- CaBaGeO4 [P21/m, monoclinic], (10-1) face, from the bulk band edges: ML-hybrid DFT (HSE06) ionization potential (IP) 5.75 eV
- RuRb2Cl6 [C2/m, monoclinic], (001) face, from the bulk band edges: ML-r²SCAN+rVV10 ionization potential (IP) 5.75 eV
- SrMg2As2 [P-3m1], (10-10) surface, from the bulk band edges: ML-r²SCAN+rVV10 ionization potential (IP) 3.22 eV
- WSc6O12 [R-3, rhombohedral], (0001) face, from the bulk band edges: ML-DFT (r2SCAN) ionization potential (IP) 7.02 eV
- MnMgF4 [P-1, triclinic], (1-10) face, from the bulk band edges: ML-hybrid DFT (HSE06) ionization potential (IP) 7.51 eV
- NpNa2Se3 [C2/m, monoclinic], (301) face, from the bulk band edges: ML-hybrid DFT (HSE06) ionization potential (IP) 5.59 eV
- PtIr7Sn7AlTa8 [F-43m, cubic], (110) face, from the bulk band edges: ML-hybrid DFT (HSE06) ionization potential (IP) 4.93 eV
- Al6Ni5O14 [Cmmm, orthorhombic], (110) face, from the bulk band edges: ML-hybrid DFT (HSE06) ionization potential (IP) 6.46 eV
- Ti2BaS4 [P21/m, monoclinic], (001) face, from the bulk band edges: ML-hybrid DFT (HSE06) ionization potential (IP) 2.05 eV
- Ga4Bi2S9 [P21/m, monoclinic], (101) face, from the bulk band edges: ML-hybrid DFT (HSE06) ionization potential (IP) 6.01 eV
- ZnLi2SeS [R3m, rhombohedral], (0001) face, from the bulk band edges: ML-hybrid DFT (HSE06) ionization potential (IP) 5.19 eV
- BiGdS3 [Pnma, orthorhombic], (101) face, from the bulk band edges: ML-hybrid DFT (HSE06) ionization potential (IP) 6.20 eV
- Sr2PN3 [Cmce, orthorhombic], (010) face, from the bulk band edges: ML-DFT (r2SCAN) ionization potential (IP) 1.99 eV
- CaLa2Se4 [P2/m], (100) surface, from the bulk band edges: ML-r²SCAN+rVV10 ionization potential (IP) 5.35 eV
- Sr3V2O8 [R-3m], (01-12) surface, from the bulk band edges: ML-DFT (r2SCAN) ionization potential (IP) 6.58 eV
- CdAg2SiS4 [I-42m, tetragonal], (101) face, from the bulk band edges: ML-r²SCAN+rVV10 ionization potential (IP) 5.72 eV
- Hg3Ag4Ga4MnS12 [P-1, triclinic], (10-1) face, from the bulk band edges: ML-r²SCAN+rVV10 ionization potential (IP) 5.80 eV
- IrRhBa2O6 [C2/m, monoclinic], (100) face, from the bulk band edges: ML-DFT (r2SCAN) ionization potential (IP) 2.69 eV
- In2CuO4 [Cmce], (111) surface, from the bulk band edges: ML-DFT (r2SCAN) ionization potential (IP) 5.74 eV
- SrNaBO3 [P21/c, monoclinic], (010) face, from the bulk band edges: ML-DFT (r2SCAN) ionization potential (IP) 4.74 eV
- AlBeAgTe3 [C2221, orthorhombic], (111) face, from the bulk band edges: ML-r²SCAN+rVV10 ionization potential (IP) 5.33 eV
- MnGeTeO6 [P321, trigonal], (01-11) face, from the bulk band edges: ML-hybrid DFT (HSE06) ionization potential (IP) 7.57 eV
- Ta3ScO9 [P21/m, monoclinic], (10-2) face, from the bulk band edges: ML-DFT (r2SCAN) ionization potential (IP) 8.15 eV
- V3NaO8 [P21/m, monoclinic], (100) face, from the bulk band edges: ML-hybrid DFT (HSE06) ionization potential (IP) 8.45 eV
- Mn2CaF6 [C2/c, monoclinic], (211) face, from the bulk band edges: ML-hybrid DFT (HSE06) ionization potential (IP) 7.12 eV
- NbO(AsO4) [P4/n], (111) surface, from the bulk band edges: ML-DFT (r2SCAN) ionization potential (IP) 9.04 eV
- RuSe4 [C2/c, monoclinic], (010) face, from the bulk band edges: ML-r²SCAN+rVV10 ionization potential (IP) 4.92 eV
- Al2Ca3P4 [Pnnm, orthorhombic], (100) face, from the bulk band edges: ML-r²SCAN+rVV10 ionization potential (IP) 3.68 eV
- BaTi(PS4)2 [C2/m], (100) surface, from the bulk band edges: ML-DFT (r2SCAN) ionization potential (IP) 6.40 eV
- Mg2SrP2 [I4/mmm, tetragonal], (101) face, from the bulk band edges: ML-hybrid DFT (HSE06) ionization potential (IP) 4.26 eV
- Pd2Nd2O5 [P42/m, tetragonal], (120) face, from the bulk band edges: ML-hybrid DFT (HSE06) (remark: 4f levels left out) ionization potential (IP) 5.75 eV
- Ga2BaO3S [Imm2, orthorhombic], (010) face, from the bulk band edges: ML-DFT (r2SCAN) ionization potential (IP) 6.58 eV